# Predictions of a model fitted to DFT for real and hypothetical materials (not first-principles results)

| Compound | Symmetry | Method | Hydrostatic bulk modulus [GPa] |
|---|---|---|---|
| Sc3(IrO3)4Cl | P63 | ML-r2SCAN meta-GGA | 170 |
| FeH₄O₅Ti₃ | Pc | ML-r2SCAN+U+rVV10 | 109 |
| ordered In₀.₅Ga₀.₅F₂ | Pnma | ML-r2SCAN meta-GGA | 35 |
| BiSc₂ | I4/mmm | ML-r2SCAN+rVV10 | 68 |
| Co₃MgMn₄Ni₂Sr | Cm | ML-r2SCAN meta-GGA | 77 |
| TiRhPdAl | I222 | ML-r2SCAN meta-GGA | 189 |
| F₂₄Rb₈ThZr₇ | P1 | ML-r2SCAN meta-GGA | 41 |
| Ca6LaMnZn4N14O3 | Pm | ML-r2SCAN+U | 97 |
| Ta2Se3 | C2/m | ML-r2SCAN+rVV10 | 48 |
| Au₂PdV | P4/mmm | ML-r2SCAN meta-GGA | 154 |
| AgPt₃ | P6₃/mmc | ML-r2SCAN meta-GGA | 217 |
| LaS₆ScY₂ | R3 | ML-r2SCAN+rVV10 | 74 |
| HfS₃Ti₂ | P6₃/mmc | ML-r2SCAN meta-GGA | 151 |
| Ni₂PtS₄ | Imma | ML-r2SCAN meta-GGA | 102 |
| SrIrIn4 | P-3 | ML-r2SCAN meta-GGA | 57 |
| AsPdRu | P6̄2m | ML-r2SCAN meta-GGA | 198 |
| Cu₂Ga₄NiRhZr₄ | Pmmm | ML-r2SCAN meta-GGA | 144 |
| Co₃Hf₂Ni₃TaZn₃ | P3̄m1 | ML-r2SCAN meta-GGA | 169 |
| strontium gadolinium tantalate | Amm2 | ML-r2SCAN meta-GGA | 126 |
| Ca₂Ir₃Pt₉ | Fmm2 | ML-r2SCAN meta-GGA | 203 |
| AgPd₄Tc₅ | P4/mmm | ML-r2SCAN meta-GGA | 219 |
| ordered Y₂PtIn₀.₅Ga₀.₅ | P6̄m2 | ML-r2SCAN meta-GGA | 80 |
| AlIn₂Sr₆ | Fm3̄m | ML-r2SCAN meta-GGA | 21 |
| SrLa2MnO6 | P-3 | ML-r2SCAN+U | 125 |
| FeH4C7NO5 | P21/c | ML-r2SCAN+rVV10 | 23 |
| ordered Ga₂.₅Al₀.₅Au₂ | P4/mmm | ML-r2SCAN meta-GGA | 95 |
| Cd₂Er₃Ni₆ | Im3̄m | ML-r2SCAN meta-GGA | 109 |
| La10FeNi2Bi8Te3 | I4/mcm | ML-r2SCAN+rVV10 | 57 |
| CaPt2InSi | P4/nmm | ML-r2SCAN meta-GGA | 118 |
| Li6Si2TeS3 | C2/m | ML-r2SCAN meta-GGA | 35 |
| TaMnFeSn | F-43m | ML-r2SCAN meta-GGA | 144 |
| Sr6La4GeBi6 | Pbcn | ML-r2SCAN+rVV10 | 37 |